Machine-learning estimates for materials that may not exist (not simulated directly)

C17H15ClCuN2O2 in P-1
functional: ML-hybrid DFT (HSE06)
estimated band gap: 3.03 eV

RaLaSnRuO6 in I-4
functional: ML-hybrid DFT (HSE06)
estimated band gap: 1.88 eV

Na2GeO3 in Cmc21
functional: ML-GW (G0W0 from r2SCAN)
estimated band gap: 6.35 eV

Eu3Zn2H12 in P-3m1
functional: ML-hybrid DFT (HSE06)
estimated band gap: 1.40 eV

EuSbSe2F in P-62m
functional: ML-hybrid DFT (HSE06)
estimated band gap: 0.11 eV

AgVS2 in P312
functional: ML-hybrid DFT (HSE06)
estimated band gap: 0.87 eV

Y4C2F in R-3m
functional: ML-hybrid DFT (HSE06)
estimated band gap: 0.00 eV

CsNdCe2O7 in P4/mmm
functional: ML-hybrid DFT (HSE06)
remark: 4f levels left out
estimated band gap: 2.41 eV

CaSn(SeO4)3 in P-1
functional: ML-hybrid DFT (HSE06)
estimated band gap: 4.89 eV

C4H5NO2Se2 in P2_12_12_1
functional: ML-hybrid DFT (HSE06)
estimated band gap: 3.50 eV

Y2TeSe2 in Cmc2_1
functional: ML-hybrid DFT (HSE06)
estimated band gap: 1.81 eV

Gd7ScMo12O48 in Cm
functional: ML-hybrid DFT (HSE06)
estimated band gap: 5.17 eV

TmAgO2 in I4_1md
functional: ML-HSE06+D3
remark: 4f levels left out
estimated band gap: 2.79 eV

TiSbO4 in Pc
functional: ML-hybrid DFT (HSE06)
estimated band gap: 2.64 eV

Rb2Sc4Te7 in R-3m
functional: ML-hybrid DFT (HSE06)
estimated band gap: 1.10 eV

Mn2Se3Te in P3m1
functional: ML-hybrid DFT (HSE06)
estimated band gap: 0.00 eV

HgCrO4 in P-1
functional: ML-G0W0 with spin-orbit coupling
estimated band gap: 3.34 eV

Tl12Hg4SO7 in C2/m
functional: ML-hybrid DFT (HSE06)
estimated band gap: 0.67 eV

K3BO3 in R-3c
functional: ML-hybrid DFT (HSE06)
estimated band gap: 4.19 eV

LiZr4Co2H13 in P6_3/mmc
functional: ML-hybrid DFT (HSE06)
estimated band gap: 0.00 eV

Ga2P3N7 in P2_12_12
functional: ML-G0W0 with spin-orbit coupling
estimated band gap: 5.01 eV

CdB2I8 in C2/m
functional: ML-hybrid DFT (HSE06)
estimated band gap: 2.99 eV

Ca2MgGa9C2 in P2_1
functional: ML-DD-r2SCANH
estimated band gap: 0.21 eV

HfGe4O10 in P-1
functional: ML-hybrid DFT (HSE06)
estimated band gap: 4.47 eV